{"formula": "Pb10MoBi4P", "sg": "I422", "xc": "ML-DFT-r2SCAN", "electronic density of states at the Fermi level N(EF) [per eV per atom]": 0.42}